crystal & space group & theory & ΔEf [eV per atom] \\
\hline
Cs2NdCl5 & Pnma & ML-r2SCAN+rVV10 & -2.6 \\
BiAs(PO4)2 & Pm, No. 6 & ML-r2SCAN+rVV10 & -2.0 \\
Mg4CuAu & Cmmm & ML-r²SCAN & -0.2 \\
Y2NiPdO6 & C2/m, No. 12 & ML-r2SCAN+U & -2.4 \\
C7H12NO5As & P-1, No. 2 & ML-r2SCAN+rVV10 & -0.5 \\
Gd15Cr2NiPt6 & Pm, No. 6 & ML-r²SCAN & -0.7 \\
Ca2GaGeAs & P2_1/m, No. 11 & ML-r2SCAN+rVV10 & -0.8 \\
InRh3O6 & Cmmm & ML-r²SCAN & -1.1 \\